2L-TiTeS / ML-r2SCAN+rVV10 (remark: this method failed a lab check) / work of separation 0.319 J/m²
elemental phosphorus (P) in R-3m, rhombohedral, isolated Ti solute atom / ML-r2SCAN+rVV10 / heat of solution from its element -0.74 eV
C18H17BrO2S in P-1, (010) surface / ML-r2SCAN+rVV10 / ionization energy 5.24 eV
amorphous In46Si35W19 oxide / ML-r2SCAN+rVV10 (remark: a learned potential made the glass) / density 5.24 g/cm³
TlYMnO4 in Pbcm / ML-DFT (r2SCAN) / formation energy -2.29 eV per atom
IrKCs2Cl6 in Fm-3m, cubic / ML-r2SCAN+rVV10 / hole mass 5.5 m_e
Zn(10-10) contact to BiOI monolayer / ML-r2SCAN+rVV10 / unrelaxed work of separation 0.30 J/m²
Y3Si2Se8I in C2/c, monoclinic / ML-DFT (r2SCAN) / hole mass 1.66 m_e